Estimates for ideal, clean interfaces

formula & functional & remark & result \\
\hline
P-62m Pt2Ge(10-11)/C2/m HgCdO2(100) & ML-estimated r²SCAN+rVV10 & this method failed a lab check: work of separation & work of separation (WoS) 1.45 J m-2 \\
P6/mmm YbSi2(10-11) on Fm-3m Ir(111) & ML-estimated r²SCAN+rVV10 & - & work of separation (WoS) 3.77 J m-2 \\
K(110) on C(111) (diamond structure) & ML-estimated r²SCAN+rVV10 & this method failed its lab check & interfacial cleavage energy 0.77 J m-2 \\
C2 Ni5Ge3(100)/F-43m CdTe(110) & ML-estimated r²SCAN+rVV10 & this method failed a lab check: work of separation & work of separation (WoS) 1.33 J m-2 \\
P63/mmc Ru(0001)/P42/mnm CrO2(110) & ML-estimated r²SCAN+rVV10 & - & work of separation (WoS) 1.92 J m-2 \\
Pm-3m TaIr3(100) on P63/mmc PtSn(10-11) & ML-estimated r²SCAN+rVV10 & - & work of separation (WoS) 3.93 J m-2 \\
Pm-3n Nb3Au(100)/Pca21 ZrO2(110) & ML-estimated r²SCAN+rVV10 & this method failed a lab check: work of separation & work of separation (WoS) 2.44 J m-2 \\
Pm-3m FeRh(110)/Pm-3m Po(100) & ML-estimated r²SCAN+rVV10 & - & work of separation (WoS) 1.76 J m-2 \\